Machine-learning estimates, not calculations

compound, theory, work of separation [J m-2]
film of fcc Pd(111) on tetragonal TiSb2(110), ML-estimated r2SCAN+rVV10, 3.57
film of antifluorite Rh2P(100) on hexagonal SrPd5(0001), ML-estimated r2SCAN+rVV10, 3.53